Machine-learning estimates, not calculations

Calculations on BiGaO3(100) on a rhombohedral Ga2O3(10-11) substrate with surrogate r2SCAN+rVV10 yield a work of separation (WoS) of 1.93 J m-2. With surrogate r2SCAN+rVV10, we obtain for Ti3AlC(100) on a Na(111) substrate a work of separation (WoS) of 0.95 J m-2. With surrogate r2SCAN+rVV10, we obtain for Pbca PdS2(001) on P21/c XeF4(10-2) a work of separation (WoS) of 0.22 J m-2. With surrogate r2SCAN+rVV10, we obtain for A15 W(111) on a FePd(101) substrate a work of separation (WoS) of 4.31 J m-2. With surrogate r2SCAN+rVV10, we obtain for Cr3C2(001) on a BeTe(100) substrate (remark: this method failed a lab check: work of separation) a work of separation (WoS) of 2.5 J m-2. With surrogate r2SCAN+rVV10, we obtain for Ni3Se2(10-11) on a Cu15Si4(100) substrate a work of separation (WoS) of 1.67 J m-2. Calculations on WSi2(001) on a SrMg2N2(0001) substrate with surrogate r2SCAN+rVV10 (remark: this method failed a lab check: work of separation) yield a work of separation (WoS) of 2.13 J m-2. With surrogate r2SCAN+rVV10, we obtain for Sc(0001) bonded to Ca-ended CaTiO3(010) (orthorhombic perovskite structure) (remark: this method failed a lab check: a work of adhesion's change between two substrates) an interfacial cleavage energy of 1.77 J m-2. Calculations on NdHg(111) on a NbSe2(0001) substrate with surrogate r2SCAN+rVV10 yield a work of separation (WoS) of 1.91 J m-2. With surrogate r2SCAN+rVV10, we obtain for Fe(100) on a LaPt2(110) substrate a work of separation (WoS) of 2.6 J m-2. With surrogate r2SCAN+rVV10, we obtain for Fddd RuAl2(001) on I4/mmm Ca4As2O(101) a work of separation (WoS) of 1.39 J m-2. With surrogate r2SCAN+rVV10, we obtain for P4/mbm Nb3B2(100) on Fm-3m TaC(100) a work of separation (WoS) of 4.07 J m-2.